Predictions of a model fitted to DFT for known or invented materials (not first-principles results)

formula  symmetry  system  theory  result
rhombohedral CoMn3Sb4  R3  -  ML-r²SCAN  solar absorptivity of the opaque material 42.0 %
trigonal Sc4Se4SO  P-3m1  -  ML-r²SCAN+rVV10  vibrational Helmholtz energy A_vib at 100 K 34.7 meV/atom
tetragonal LaNb16Ge3Rh3  I4mm  -  ML-r²SCAN  volume-normalized absorption cross section of a small nanosphere in water (700–1350 nm) 3.20 μm²/μm³
Sr2YInPo5  Cmc21  at 300 K  ML-r²SCAN+rVV10  median group velocity of heat-carrying phonons 1.217 km s⁻¹
NaLi2Ge2AsS7  P63mc  -  ML-r²SCAN  electron mass m* in the basal (ab) plane 0.66 mₑ
trigonal LiYCd2Te4  P-3m1  -  ML-r²SCAN + SOC  conduction band spin-splitting energy 0.0 meV
R-3m Ca2PI(10-11)/R-3m aluminum carbide (0001) stack  -  -  ML-r²SCAN+rVV10  interfacial dipole -0.17 eV
CsTiO(AsO4)  Pnma  -  ML-r²SCAN  polaron-renormalised hole mass 14.9 mₑ
I-42d copper gallium diselenide (101) with a P4_2/mnm magnesium antimonate (100) overlayer  -  -  ML-r²SCAN+rVV10 with HSE06 band edges  conduction band offset of MgSb2O6 with respect to CuGaSe2 -0.99 eV
R-3m bismuth telluride (0001) with a P-4m2 InGaSb2(100) [zincblende (110)] overlayer  -  -  ML-r²SCAN+rVV10 with HSE06 band edges  conduction band offset of InGaSb2 with respect to Bi2Te3 0.78 eV
tetragonal Y3RhIn3Al2  P4/nmm  -  ML-r²SCAN  elastic stiffness C13 53 GPa
Li3Cd20VSe24  P-1  -  ML-r²SCAN  electron polaron binding energy 27 meV